| Compound | Space group | System | Method | Formation energy of a pair of neighbouring anti-site defects [eV] |
|---|---|---|---|---|
| As7In8Sb | F-43m | As_Sb–Sb_As double antisite, charge: 0 | ML-r²SCAN+rVV10 | -0.22 |
| Mg5Pt4Au | P4/mmm | Au and Mg on each other's sites, charge: 0 | ML-r²SCAN | 1.01 |
| Cr2GeO4 | Fddd | Cr_Ge–Ge_Cr double antisite, charge: 0 | ML-r²SCAN+U | 3.04 |
| IrRh2 | Cmcm | Rh_Ir–Ir_Rh double antisite, charge: 0 | ML-r²SCAN | 0.01 |
| AlInN2 | I-42d | Al_In–In_Al double antisite, charge: 0 | ML-r²SCAN+rVV10 | 0.72 |
| CH8N3O3P | P21 | C and P on each other's sites, charge: 0 | ML-r²SCAN | 2.64 |
| inverse perovskite GeOSr3 | Pnma | Ge_Sr–Sr_Ge double antisite, charge: 0 | ML-r²SCAN+rVV10 | 7.06 |
| BIn7N8 | Cm | In_B–B_In double antisite, charge: 0 | ML-r²SCAN | -0.63 |
| Ag3Te | Pmmn | Ag_Te–Te_Ag double antisite, charge: 0 | ML-r²SCAN | 1.18 |
| CaLiP | P63mc | Li_Ca–Ca_Li double antisite, charge: 0 | ML-r²SCAN | 1.70 |
| AgCd2ScTe4 | I-42m | Ag_Cd–Cd_Ag double antisite, charge: 0 | ML-r²SCAN+rVV10 | 0.15 |
| As3Ir | Im-3 | As_Ir–Ir_As double antisite, charge: 0 | ML-r²SCAN | 5.47 |
| S3Sb4Se3 | Pmc21 | S_Se–Se_S double antisite, charge: 0 | ML-r²SCAN+rVV10 | -0.03 |
| AlCr4Ga | P4/mmm | Al_Ga–Ga_Al double antisite, charge: 0 | ML-r²SCAN | 0.01 |
| Ni3O8Zn2 | C2/m | Zn_Ni–Ni_Zn double antisite, charge: 0 | ML-r²SCAN | 1.15 |
| MgSiO3 | Pbca | Mg and Si on each other's sites, charge: 0 | ML-r²SCAN | 3.31 |